Machine-learning estimates, not calculations

Compound & Functional & Remark & Work of separation [J/m²] \\
\hline
monoclinic zirconia(110)/tetragonal iron(II) fluoride (101) junction & surrogate r2SCAN+rVV10 & - & 1.31 \\
trigonal ditantalum nitride (0001)/cubic sodium(110) junction & surrogate r2SCAN+rVV10 & - & 1.57 \\
tetragonal Nb$_{3}$Si$_{2}$(111)/cubic calcium oxide (100) junction & surrogate r2SCAN+rVV10 & this method failed a lab check: work of separation & 1.08 \\
cubic Cu$_{15}$Si$_{4}$(100)/tetragonal tungsten disilicide (001) junction & surrogate r2SCAN+rVV10 & - & 2.9 \\
orthorhombic platinum digermanide (101)/orthorhombic scandium(III) selenide (001) junction & surrogate r2SCAN+rVV10 & this method failed a lab check: work of separation & 0.87 \\
cubic LuRh$_{2}$(100)/orthorhombic Gd$_{3}$NbO$_{7}$(010) junction & surrogate r2SCAN+rVV10 & this method failed a lab check: work of separation & 2.13 \\
cerium(111) in contact with Ti-ended 211 MAX-type Ti$_{2}$SC(0001) & surrogate r2SCAN+rVV10 & this method has passed no lab check, and failed one on pairs that react & 2.9 \\
P63/mmc Ti2AlN(0001) on P4/mbm V3B2(100) & surrogate r2SCAN+rVV10 & - & 5.39 \\
nickel(111) in contact with CrB-type tantalum monoboride (101) & surrogate r2SCAN+rVV10 & this method has passed no lab check, and failed one on pairs that react & 4.17 \\
cubic lanthanum nitride (100)/rhombohedral calcium uranate (01$\bar{1}$2) junction & surrogate r2SCAN+rVV10 & - & 1.17 \\
tetragonal hafnium germanate (001)/rhombohedral barium hexafluorosilicate (10$\bar{1}$0) junction & surrogate r2SCAN+rVV10 & - & 0.52 \\
hexagonal molybdenum disulfide (0001)/orthorhombic Ge$_{2}$ON$_{2}$(110) junction & surrogate r2SCAN+rVV10 & - & 0.36 \\